Machine-learning estimates, not calculations

Within ML-estimated r2SCAN+rVV10, monoclinic Zn2V2O7(110) covered by rhombohedral CsGeI3(11-20) is found to have a work of interfacial separation of 0.3 J/m^2.